Surrogate-model predictions

crystal & space group & case & theory & remark & result \\
\hline
Si & - & Co-Na pair (Co$_{\mathrm{i}}$–Na$_{\mathrm{i}}$) & surrogate HSE06 & shallow levels aren't counted & donor level (1+/0) below E$_{c}$ 0.12 eV \\
GaAs & - & As-Sn pair (As$_{\mathrm{Ga}}$–Sn$_{\mathrm{Ga}}$) & ML-predicted HSE06 & shallow levels aren't counted & triple donor level (3+/2+) below E$_{c}$ 1.19 eV \\
monoclinic Ga$_{2}$O$_{3}$ & - & Y-Cu pair (Y$_{\mathrm{Ga}}$–Cu$_{\mathrm{i}}$) & ML-estimated HSE06 & shallow levels aren't counted & transition level (1+/1-) below E$_{c}$ 0.14 eV \\
HfZrO$_{4}$ & Pc & C-Se pair (C$_{\mathrm{O}}$–Se$_{\mathrm{O}}$), ordered mixed crystal & surrogate HSE06 & shallow levels aren't counted & transition level (8+/6+) below E$_{c}$ 4.68 eV \\